Source of all values: a machine-learned model estimating the named method's output, not calculations or measurements. Some random noise has been added.

For an interstitial Nb atom and the Na_i defect in adjacent positions in the Si lattice, the surrogate HSE06 complex binding energy (sum of the two neutral formation energies minus that of the neutral pair) is about 1.0 eV.
System: the nearest-neighbour configuration of the W interstitial and Re on a host lattice site in germanium; functional: surrogate HSE06; complex binding energy (sum of the two neutral formation energies minus that of the neutral pair): about 2.4 eV.
The predicted cumulative binding energy for the vacancy-dopant cluster NSV in silicon (remark: all defects neutral), using surrogate HSE06, is 5.82 eV.
For interstitial vanadium added to a vacant site bordered by three Mg in substitutional positions in Ge (Fd-3m) (remark: all defects neutral), surrogate HSE06 gives the interstitial-to-cluster binding energy as about 2.6 eV.
For the W-on-Si substitution adjacent to the Ag-on-Si substitution in SiGe, surrogate HSE06 gives the pair binding energy (neutral charge states, negative if unbound) as about 0.32 eV.
In this work, the defect-pair binding energy for Re on the Si sublattice and the Au_i defect on neighbouring sites in silicon (remark: all defects neutral) at the surrogate HSE06 level is 1.2 eV.
Surrogate HSE06 predicts the neutral-state binding energy for the nearest-neighbour pair of the Al-on-Si substitution and substitutional N on the Si site in SiGe, ordered as zinc blende (the real alloy is random) to be about 1.2 eV.
Surrogate HSE06 predicts the neutral complex binding energy for the 1NN complex of Al occupying one Si site with Na substituting for Si in SiGe to be 0.4 eV.
For the Nb interstitial and a single Ni interstitial side by side in silicon, the pair dissociation energy (energy needed to split the neutral pair into isolated neutral defects) at the surrogate HSE06 level of theory is 1.3 eV.
